These calculated values have been blurred a little, so none is exact.

Checked the approximate DFT-HSE06 pairing energy (Fermi level at the conduction band minimum, positive = bound) for a defect pair of a missing carbon atom and a phosphorus substitutional on silicon (VC–PSi) in 3C-SiC and got about 1.1 eV.
Property: pairing energy (N$_{O}$ (q = +5) + H$_{i}$ (q = +1) ⇌ (N$_{O}$–H$_{i}$) (q = +6), positive = bound); system: a defect pair of the hydrogen interstitial and a nitrogen substitutional on oxygen (H$_{i}$–N$_{O}$) in bixbyite In$_{2}$O$_{3}$ (remark: N_O–H_i(+6) is lower with its parts further apart; N_O–H_i(+6) may not be converged; the host may rearrange around N_O–H_i(+6); N_O(+5) may not be converged); approximate DFT-r2SCAN value: about -1.70 eV.
Estimated pairing energy (Sn$_{Hf}$ (q = -2) + Sn$_{Hf}$ (q = -2) ⇌ (Sn$_{Hf}$–Sn$_{Hf}$) (q = -4), positive = bound) for a defect pair of a tin substitutional on hafnium and a tin substitutional on hafnium (SnHf–SnHf) in m-HfO$_{2}$ (remark: some electrons of Sn_Hf–Sn_Hf(-4) may be the host's own; the host may rearrange around Sn_Hf–Sn_Hf(-4)) (approximate PBE0): about -0.9 eV.
If you need the pairing energy (C$_{N}$ (q = -1) + V$_{N}$ (q = -1) ⇌ (C$_{N}$–V$_{N}$) (q = -2), positive = bound) for a defect pair of a missing nitrogen atom and a carbon substitutional on nitrogen (VN–CN) in β-Si$_{3}$N$_{4}$, approximate DFT-r2SCAN gives -0.67 eV.
Q: What is the approximate DFT-HSE06 pairing energy (Ge$_{Al}$ (q = +1) + H$_{i}$ (q = +1) ⇌ (Ge$_{Al}$–H$_{i}$) (q = +2), positive = bound) for Ge on Al's site next to interstitial H in wurtzite AlN (P63mc)? A: about -0.5 eV.
When a defect pair of the nitrogen interstitial and a tantalum substitutional on hafnium (N$_{i}$–Ta$_{Hf}$) in monoclinic HfO$_{2}$ (remark: Ta_Hf–N_i can rearrange into a lower defect; N_i can rearrange into a lower defect) is treated with approximate DFT-r2SCAN, the pairing energy (Ta$_{Hf}$ (q = +1) + N$_{i}$ (q = +1) ⇌ (Ta$_{Hf}$–N$_{i}$) (q = +2), positive = bound) is about -0.24 eV.
At the approximate DFT-HSE06 level, the pairing energy (Fermi level in the middle of the gap, positive = bound) for a defect pair of a titanium substitutional on aluminum and a silicon substitutional on aluminum (TiAl–SiAl) in wurtzite AlN is -0.61 eV.
As for a defect pair of the copper interstitial and a magnesium substitutional on hafnium (Cu$_{i}$–Mg$_{Hf}$) in baddeleyite-type HfO$_{2}$, the pairing energy (Mg$_{Hf}$ (q = -2) + Cu$_{i}$ (q = +2) ⇌ (Mg$_{Hf}$–Cu$_{i}$) (q = 0), positive = bound) with approximate PBE0 comes out at about 1.83 eV.
With the approximate PBE0 functional, the pairing energy (Ge$_{Ga}$ (q = +1) + V$_{Ga}$ (q = -1) ⇌ (Ge$_{Ga}$–V$_{Ga}$) (q = 0), positive = bound) for a defect pair of a missing gallium atom and a germanium substitutional on gallium (VGa–GeGa) in monoclinic Ga$_{2}$O$_{3}$ (remark: v_Ga can rearrange into a lower defect) works out to about 0.71 eV.
The pairing energy (Sc$_{Zr}$ (q = +1) + Ta$_{Zr}$ (q = +1) ⇌ (Sc$_{Zr}$–Ta$_{Zr}$) (q = +2), positive = bound) that approximate DFT-HSE06 assigns to a defect pair of a tantalum substitutional on zirconium and a scandium substitutional on zirconium (TaZr–ScZr) in monoclinic ZrO$_{2}$ (#14) (remark: the host may rearrange around Sc_Zr(+1)) is -0.16 eV.
When a defect pair of the nitrogen interstitial and a silicon antisite on the carbon site (N$_{i}$–Si$_{C}$) in 4H-SiC (#186) (remark: Si_C–N_i can rearrange into a lower defect; N_i can rearrange into a lower defect) is treated with approximate DFT-HSE06, the pairing energy (Fermi level in the middle of the gap, positive = bound) is 1.34 eV.
